Approximate values from a learned model for possibly hypothetical materials:

With ML-r²SCAN, we obtain for Au3Y2Sb (#25) a reflectivity (650 nm) of 49 %. With ML-r²SCAN, we obtain for Ga2TiYBa (#99) a lowest plasmon energy of 12 eV. Calculations on Ca2VIr3 (P63/mmc) with ML-r²SCAN yield an interband part of Im ε(ω) at a photon energy of 1 eV of 38. Calculations on Au2Pt2Pd4BiAg5 (#156) with ML-r²SCAN yield a σ_abs/V for a small spherical nanoparticle in water at λ = 700–1350 nm of 4.4 μm²/μm³. With ML-r²SCAN + SOC, we obtain for Tl2ZnTe2 (Ibam) a spin splitting of the conduction band of 0 meV. Calculations on CrLiO3 (#191) with ML-r²SCAN yield a Young's modulus of 89 GPa. With ML-r²SCAN, we obtain for Si9ZnNi2 (#123) a longitudinal sound velocity v_L of 7.2 km s⁻¹. With ML-r²SCAN + SOC, we obtain for C13H21BrN2O (#2) a valence-band spin splitting Δ_v of 0.0 meV. With ML-r²SCAN, we obtain for Ba3Hf2Mg3Ti4Pd3 (Amm2) an average elastic wave velocity v_m of 2.1 km s⁻¹. With ML-r²SCAN+rVV10, we obtain for full-Heusler Co2FeAl (110) on a cubic NiAl (110) substrate a contact potential difference of -0.1 eV. With ML-r²SCAN with HSE06 band edges, we obtain for a Hf_Y center in Al4Y2Sr6O15 (#5) (remark: further charges may be stable) a charge-state transition level (0/−) under the CBM of 0.1 eV. With ML-r²SCAN+rVV10, we obtain for Ac4La5S (#71) an interband part of Im ε(ω) at a photon energy of 3 eV of 7.7. Calculations on BeSi4S9 (#136) with ML-r²SCAN + SOC yield a spin splitting of the conduction band of 0 meV. With ML-r²SCAN, we obtain for Mn7Ge (I4/mmm) an elastic modulus c66 of 78 GPa. With ML-r²SCAN+rVV10 shifted to the HSE06 gap, we obtain for Li2AgSb (Cmcm) an estimated optical absorption onset relative to E_g of 0.58 eV. With ML-r²SCAN, we obtain for Sc4Si7Te5O (#99) a Fermi-level DOS including spin-orbit effects of 0.25 per eV per atom.